Estimates for ideal, clean interfaces

MgCu2-type YNi2(100)/tetragonal NbAs(001) interface
functional: ML-predicted r2SCAN+rVV10
work of separation: 4.1 J/m²

orthorhombic ZrSi(001)/monoclinic ZrO2(11-1) interface
functional: ML-predicted r2SCAN+rVV10
remark: this method failed a lab check: work of separation
work of separation: 1.51 J/m²